At the ML-r2SCAN+U level, a neutral oxygen monovacancy in Rb4MnO3 (Cc) (under oxygen-rich conditions) shows a ΔEf of 4.50 eV.
At the ML-r2SCAN meta-GGA level, the Ca_Al–Al_Ca double antisite in Ca4Al5Si6 (Cmc2_1) (charge: 0) shows an antisite pair formation energy (nearby sites) of 1.76 eV.
At the ML-r2SCAN meta-GGA level, BiIr2O(113) surface (Pnna) shows a surface energy per unit area of 0.60 J/m2.
According to ML-r2SCAN meta-GGA, Ag4O(TeO4) (I-4) has an ion-clamped dielectric constant (r²SCAN) of 6.64.